Neural-network predictions for known or invented materials (not calculations)

- amorphous Hf57Zr32H11 at 1.821 g/cm³: ML-DFT (r2SCAN) (remark: a learned potential made the glass) static k value 16.1